Calculated results with some random noise added

[approximate hybrid DFT (HSE06)] o-HfO2 (No. 29), Y-Ta pair (Y_{Hf}–Ta_{Hf}) (remark: some electrons of Ta_Hf–Y_Hf(-4) may be the host's own; some electrons of Ta_Hf(-3) may be the host's own): complex binding energy (Ta_{Hf}⁻³ + Y_{Hf}⁻¹ -> (Ta_{Hf}-Y_{Hf})⁻⁴, positive if bound) = -0.53 eV